Neural-network predictions for possibly hypothetical materials (not calculations)

When the (001) surface of GaZnPdRh (P4mm) is calculated with ML-DFT-r2SCAN, the surface energy γ is 1.55 J/m^2.
When the (10-10) surface of SrIr (P63/mmc) is calculated with ML-r2SCAN+rVV10, the surface energy γ is 0.88 J/m^2.
We ran ML-DFT-r2SCAN on the (001) surface of V4Mn3Rh (P4/mmm) and found that its surface energy γ is 2.36 J/m^2.
We ran ML-DFT-PBEsol on the (100) surface of VPdBe2 (Fm-3m) and found that its surface energy γ is 2.34 J/m^2.